We used a machine-learned model to estimate what the named method would give for every value below; these are not calculations or measurements. Some random noise has been added.

For reference, the surrogate HSE06 capture energy (drop in energy on adding one neutral interstitial to the neutral cluster) for an extra Au atom between lattice sites attached to a monovacancy with four Ga substituted in its first shell in germanium is 4.65 eV.
In this work, the pair binding energy for the Ga-on-Si substitution and C on the Ge sublattice in adjacent positions in the SiGe (F-43m) lattice (remark: all defects neutral) at the surrogate HSE06 level is 1.0 eV.
Surrogate HSE06 predicts the attachment energy (one extra neutral interstitial joining a neutral cluster, positive if bound) for a single Pd interstitial attached to a vacancy whose nearest neighbours include four Ga in Ge to be 3.42 eV.
Entry for the vacancy-dopant cluster GeV in Si (Fd-3m) with interstitial Pd attached: surrogate HSE06 trap binding energy (last interstitial only, all species neutral, positive if trapped) = 4.2 eV.
Note that the surrogate HSE06 pair dissociation energy (energy needed to split the neutral pair into isolated neutral defects) for an interstitial Zr atom with an interstitial Cu atom as its nearest neighbour in Si (Fd-3m) is 1.06 eV.
What does surrogate HSE06 give for the defect-pair binding energy (all species neutral, positive for attraction) of Ru substituting for Si next to Sb substituting for Si in Si (Fd-3m)? 1.9 eV.
The predicted cluster binding energy (isolated neutral vacancy and dopants minus the neutral cluster) for a vacancy whose nearest neighbours include two B and two P in germanium, using surrogate HSE06, is 2.9 eV.
For reference, the surrogate HSE06 pair dissociation energy (energy needed to split the neutral pair into isolated neutral defects) for SiGe, ordered as zinc blende (the real alloy is random) containing the S-on-Ge substitution and substitutional Mn on the Si site as nearest neighbours is 2.28 eV.
At the surrogate HSE06 level, the pair binding strength (energy by which the neutral pair lies below its separate neutral constituents) for SiGe, ordered as zinc blende (the real alloy is random) with the N_i defect sitting right next to the Mn-on-Si substitution is about 1.4 eV.
The surrogate HSE06 value of the association energy (energy released on pairing, with all species neutral) for a pair of adjacent defects in Si comprising one Mn atom in place of a host Si atom and a substitutional Nb atom is 2.52 eV.
The neutral-pair binding energy obtained with surrogate HSE06 for Si (Fd-3m) with the Mn_i defect sitting right next to Ba substituting for Si is 2.78 eV.
This section concerns one W atom in an interstitial position immediately neighbouring the Sn_Si substitutional defect in Si (Fd-3m), whose pairing energy (isolated neutral defects minus neutral pair, positive if bound) in surrogate HSE06 is about 0.0 eV.
System: the first-neighbour pair formed by a single Pd interstitial and Ni substituting for Si in SiGe, ordered as zinc blende (the real alloy is random); functional: surrogate HSE06; pair binding energy (energy of the isolated neutral defects minus that of the neutral pair): 1.4 eV.
Note on a defect pair in Ge with an extra Mn atom between lattice sites next to a single H interstitial: neutral-pair binding energy with surrogate HSE06 is about 1.97 eV.
In the case of a vacant site bordered by one B and one C in substitutional positions in Si (Fd-3m), the cluster binding energy (isolated neutral vacancy and dopants minus the neutral cluster) from surrogate HSE06 is 1.5 eV.
For the pair dissociation energy (energy needed to split the neutral pair into isolated neutral defects) for an extra Co atom between lattice sites with one La atom in place of a host Ge atom as its nearest neighbour in germanium, the surrogate HSE06 value is about 2.02 eV.
